A fitted model's guesses for materials that may not exist (not first-principles results):

The (1 0 0) surface plane of intermetallic NiIr in Pnma was studied in ML-r2SCAN, where its surface energy equals 2.43 J/m2.
The (01-12) surface of Ba6CaZr(BO3)6 in R-3 was studied in ML-r2SCAN, where its surface energy equals 0.85 J/m2.